Estimates from a network trained on simulations for materials that may not exist.

With ML-r²SCAN, we obtain for an isolated Zr impurity in A15 tungsten a ΔH_sol (elemental solute reference) of 0.54 eV.